Formula & Symmetry & System & Functional & Result \\
\hline
Pt$_{3}$ZrCa$_{2}$Sb$_{4}$ & P$\bar{4}$m2 & - & ML-r2SCAN & localised surface plasmon Q factor (−ε$_{1}$/ε$_{2}$) for 633 nm light 0.0 \\
AcHf4N6 & Cmcm & - & ML-r2SCAN & elastic stiffness C11 419 GPa \\
Pb3(SeO4)(TeO3)2 & P21 & - & ML-r2SCAN & vib. free energy (600 K) -106 meV atom⁻¹ \\
BiCuS$_{2}$(001) (Pnma)/SiS$_{2}$(110) (Ibam) heterojunction, fit 2 & - & - & ML-r²SCAN+rVV10 with HSE06 band edges & barrier height for electrons going from SiS$_{2}$ to BiCuS$_{2}$ -1.5 eV \\
BaOSi & P2$_{1}$3 & - & ML-r2SCAN & frequency of the highest phonon mode 684 1/cm \\
Sn$_{2}$ZnMgAs$_{4}$ & I$\bar{4}$ & 300 K & ML-r2SCAN & median mean free path of heat-carrying phonons 231 nm \\
ZnBa$_{2}$F$_{6}$ & P$\bar{3}$m1 & - & ML-r2SCAN & Θ$_{D}$ from the first moment of the phonon DOS 396 K \\
Fe$_{3}$MnTi$_{7}$Sb$_{7}$P$_{9}$ & Fmm2 & - & ML-r2SCAN & elastic stiffness C33 186 GPa \\